Surrogate-model predictions

According to surrogate HSE06, the B-on-Al substitution with one K atom in place of a host Al atom as its nearest neighbour in 2H-AlN has a neutral-state association energy of 1.27 eV.